Estimates, from a fitted model

For each compound: ML-estimated direct band gap [eV]; ML-estimated Debye temperature [K]; ML-estimated volume per atom [Å^3]; ML-estimated thermal conductivity [W m⁻¹ K⁻¹]; ML-estimated high-frequency dielectric constant
Ag2C2HN3Na2 | 3.96, 223, 15.47, 1.2, 3.29
CaNdFe2As3 | 0.44, 275, 19.72, 2.0, 14.3
zirconium nitride fluoride (ZrNF) | 3.60, 513, 12.38, 6.5, 5.2
lithium aluminum disulfide (LiAlS2) | 4.91, 420, 19.69, 10, 4.00
BaZnBr4 | 5.45, 152, 33.0, 0.62, 3.21
SrSe3 | 1.65, 215, 26.2, 1.2, 7.3